Estimated by a model fitted to DFT

hexagonal boron nitride, complex of substitutional Ag on the B site and a B vacancy defect
functional: ML-HSE
pair binding energy for (Ag_B-Vac_B)^{0} formed from Ag_B^{0} + Vac_B^{0} (energy cost of separating the pair): 4.31 eV

rhombohedral LaAlO3 (space group R-3c), N on O's site next to Sc on Al's site
functional: ML-HSE
pair binding energy for (N_O-Sc_Al)^{+1} formed from N_O^{+1} + Sc_Al^{0} (energy cost of separating the pair): 0.22 eV

β-trisilicon tetranitride (space group P6_3/m), complex of substitutional Sn on the Si site and substitutional Ti on the Si site
functional: ML-predicted HSE
pair binding energy for (Sn_Si-Ti_Si)^{0} formed from Sn_Si^{0} + Ti_Si^{0} (energy cost of separating the pair): -0.02 eV

monoclinic ZrO2 (space group P21/c), Ga on Zr's site next to Li on Zr's site
functional: surrogate HSE
pair binding energy for neutral defects (energy cost of separating the pair): 1.24 eV

cubic diamond (carbon), complex of a Co interstitial defect and a N interstitial defect
functional: ML-estimated HSE
pair binding energy for (Co_i-N_i)^{0} formed from Co_i^{+1} + N_i^{-1} (energy cost of separating the pair): 3.32 eV

4H-carborundum, complex of substitutional Bi on the C site and a N interstitial defect
functional: ML-HSE
pair binding energy for (Bi_C-N_i)^{-2} formed from Bi_C^{-1} + N_i^{-1} (energy cost of separating the pair): -0.02 eV

wurtzite gallium(III) nitride, complex of substitutional Al on the Ga site and substitutional Te on the N site
functional: ML-HSE
pair binding energy for (Al_Ga-Te_N)^{+1} formed from Al_Ga^{0} + Te_N^{+1} (energy cost of separating the pair): 0.04 eV

alpha-quartz silicon dioxide (space group P3_221), complex of substitutional Sn on the Si site and substitutional Te on the O site
functional: ML-predicted HSE
pair binding energy for (Sn_Si-Te_O)^{+1} formed from Sn_Si^{0} + Te_O^{+1} (energy cost of separating the pair): 0.98 eV

2H-aluminium nitride, complex of substitutional Mo on the Al site and a N self-interstitial
functional: ML-HSE
pair binding energy for neutral defects (energy cost of separating the pair): 2.98 eV

α-aluminium oxide (space group R-3c), complex of substitutional K on the Al site and substitutional La on the Al site
functional: surrogate HSE
pair binding energy for (K_Al-La_Al)^{+2} formed from K_Al^{+1} + La_Al^{+1} (energy cost of separating the pair): 0.81 eV

2H-molybdenum(IV) sulfide, complex of substitutional Nb on the Mo site and substitutional Ti on the Mo site
functional: ML-HSE
pair binding energy for (Nb_Mo-Ti_Mo)^{-2} formed from Nb_Mo^{-1} + Ti_Mo^{-1} (energy cost of separating the pair): -0.49 eV

diamond cubic elemental silicon, complex of a substitutional O dopant and a substitutional O dopant
functional: ML-estimated HSE
pair binding energy for neutral defects (energy cost of separating the pair): 3.03 eV

zinc-blende indium(III) phosphide (space group F-43m), complex of substitutional B on the In site and substitutional B on the In site
functional: estimated HSE
pair binding energy for (B_In-B_In)^{0} formed from B_In^{0} + B_In^{0} (energy cost of separating the pair): -0.24 eV

cubic gallium(III) arsenide, complex of substitutional C on the Ga site and substitutional Y on the Ga site
functional: ML-predicted HSE
pair binding energy for n-type limit, EF = Ec (energy cost of separating the pair): 0.5 eV

polar orthorhombic hafnium dioxide (space group Pca2_1), complex of substitutional Ca on the Hf site and a F interstitial defect
functional: ML-estimated HSE
pair binding energy for neutral defects (energy cost of separating the pair): 1.41 eV

zinc-blende ZnS (space group F-43m), I on S's site next to a vacancy of Zn
functional: estimated HSE
pair binding energy for (I_S-Vac_Zn)^{+1} formed from I_S^{+1} + Vac_Zn^{0} (energy cost of separating the pair): 1.14 eV